Formula  Symmetry  System  Theory  Remark  Result
Yb₃Si₅B₄Mo₁₀Pt₃  F-43m, cubic  (3 3 1) slab  ML-RPBE  -  DFT (RPBE) adsorption energy for O* -1.58 eV
melt-quenched amorphous 61.3Al₂O₃–27.4TiO₂–11.3ZrO₂ (mol%)  -  -  ML-r2SCAN+rVV10  a learned potential made the glass  volumetric mass density 3.54 g/cm^3
Nb₈AlCrSi₃  P4mm, tetragonal  -  ML-r2SCAN  -  bulk modulus B 183 GPa
SrIrBi₅  P4/mmm, tetragonal  -  ML-r2SCAN  -  shear modulus 15.1 GPa
Sc₃Cu₄P₄  Immm, orthorhombic  -  ML-r2SCAN  -  estimated bandgap 0.00 eV
BaCaMgMoO6  R3  (10-14) surface, from the bulk band edges  ML-HSE06  -  ionization potential 7.25 eV
Fe6VPt  P4/mmm  -  ML-r2SCAN  -  plasma frequency 4.52 eV
LaCu2 on InAs(001)  -  -  ML-r2SCAN with HSE06 band edges  this method failed a lab check  n-type barrier height -0.70 eV
Sn₅P₆Ru₆Rh  F-43m, cubic  -  ML-r2SCAN  -  plasma frequency 2.18 eV
YOF(0001) with a Pd(111) overlayer  -  -  ML-r2SCAN+rVV10 with HSE06 band edges  -  n-type barrier height 3.85 eV
HgZn₃Se₄  P-43m, cubic  selenium hopping between interstitial positions, path: the easiest  ML-r2SCAN on a learned potential's paths  -  diffusion energy barrier 0.33 eV
CuAu₈Ga₂  Cmme, orthorhombic  -  ML-r2SCAN  -  plasma frequency 5.87 eV
Ti₂Ga₃ on top of InGaP₂(110)  -  -  ML-r2SCAN with HSE06 band edges  this method failed a lab check  n-type barrier height 0.74 eV
Pd3Sn on O-terminated diamond(001)  -  -  ML-r2SCAN with HSE06 band edges  this method failed a lab check  n-type barrier height 2.77 eV
K2NaScAs2  Ibam  -  ML-G0W0 with spin-orbit coupling  -  estimated bandgap 2.51 eV
BaS3  P-421m  N on S's site  ML-HSE06  further charges may be stable  ε(0/−) − E_v 1.73 eV
silver (Ag)  -  dilute P solute  ML-r2SCAN  -  impurity solution energy relative to its pure element 0.77 eV
Ca₂Pd₅Sb  Pbam, orthorhombic  (0 1 0) slab  an ML model of the study of adsorption in HSE06 (starting from r2SCAN+rVV10's structures)  -  O adsorption energy (HSE06) 0.41 eV
melt-quenched amorphous 69.3SiO₂–20.9Al₂O₃–9.8Y₂O₃ (mol%)  -  -  an ML model of a learned potential  -  volumetric mass density 2.84 g/cm^3
melt-quenched amorphous Ge₁₇Sb₇Se₇₆  -  -  ML-r2SCAN  a learned potential made the glass  ε_s 9.9
BaSr₂PbO  P4/mmm, tetragonal  -  ML-r2SCAN+rVV10  -  estimated bandgap 0.00 eV
Sn₄As₃ on top of c-BN(001)  -  -  ML-r2SCAN with HSE06 band edges  this method failed a lab check  n-type barrier height 3.25 eV
K3Na2V5Cu10S12O8  P1  -  ML-r2SCAN  -  hole effective mass 2.80 m₀
CsLi3TiTeSe3  P31  (10-10) surface  ML-r2SCAN+rVV10  -  ionization potential 4.81 eV
melt-quenched amorphous 53.7Al₂O₃–15.7La₂O₃–15.7Sc₂O₃–14.8SiO₂ (mol%)  -  -  an ML model of a learned potential  -  volumetric mass density 3.77 g/cm^3
CsTh₂(PO₄)₃  C2/c, monoclinic  -  ML-r2SCAN  -  shear modulus 46.2 GPa
YIr₂ on top of InAlAs₂(110)  -  -  ML-r2SCAN  -  specific interface energy γ_i 0.48 J m⁻²
V5Ga2C3  R-3m  (10-11) surface  ML-PBEsol  -  specific surface energy 2.45 J m⁻²
Zr2PoO6  C2/c  -  ML-HSE06  -  high-frequency dielectric constant 5.10
Ca₃SrO₄  Cmmm, orthorhombic  chlorine-on-oxygen substitution  ML-r2SCAN with HSE06 band edges  further charges may be stable  ε(+/0) − E_v 5.09 eV
BaLa4As2Se2S  I4/mmm  -  ML-r2SCAN+rVV10  -  estimated bandgap 0.00 eV
PGaAl₂  P3m1, trigonal  -  ML-r2SCAN  -  shear modulus 37.1 GPa